Estimates, from a fitted model

For each compound: ML-estimated maximum zone-centre phonon frequency [meV]; ML-estimated enthalpy of formation from the elements [eV/atom]; ML-estimated bulk modulus [GPa]; ML-estimated Debye θ [K]; ML-estimated Young's modulus [GPa]
GeSb₂S₄: 44.0 -0.31 27 220 40.2
Sr₃As₂: 22.1 -1.24 39 230 50
MnSbS3 (space group Pnma): 41.3 -0.57 37 250 51
H₄BrO₄F: 337 -0.48 15 260 23.2
SrN4O10: 210 -0.74 25 280 29.7
SnFeBi₀.₉₁Eu₀.₀₉PbO₆: 82.4 -1.57 120 340 136
SrZrSe3: 30.8 -1.84 61 240 71
LiPO2F2: 144 -2.76 18 330 29.5
AlSi₃SbO₉: 142 -2.82 55 460 89
Rb₃Ti₂Ag₄SbO₉: 96.5 -1.78 59 250 58
RbCa2IO6: 90.4 -2.02 71 370 93
ScCCl (space group C2/m): 163 -1.41 37 320 54
ScTiSe₃: 37.1 -1.58 52 260 77
BaCa2Si2O7: 125 -3.41 90 470 113
LiFeSb: 37.8 -0.33 49 260 71
GdCoO₃: 83.0 -2.59 180 460 236
Eu2ZnCr4Si2O14: 112 -2.84 180 550 210
Dy₂MgH₈: 180 -0.52 71 470 121
KTlO₂: 54.2 -1.21 80 290 92
AlGeTe: 49.9 -0.43 31 220 48.7
PrC₂Au: 172 -0.20 110 290 121
AgCdPO₄: 131 -1.81 90 310 69
Ge₀.₃₇₃₅Si₀.₄₅₆₅V₀.₁₅₅Se₂: 59.7 -0.47 23 190 33.1
NbCoSe₄: 38.5 -0.67 51 230 67
Cu6SiP6O23: 159 -2.02 74 490 112
MgS2O5: 141 -1.82 30 380 51
BaCa₄Au₂O₈: 78.6 -2.30 100 350 127
Cs3PO4: 125 -2.45 32 190 30.4
Cs3GdCl6: 30.4 -2.45 16 150 19.8
Ce₀.₃₈Sm₀.₆₂O₁.₇₅: 74.1 -3.77 150 410 183
K₂PbF₆: 63.9 -2.57 24 210 29.1
SbAuSe: 24.8 -0.14 38 170 51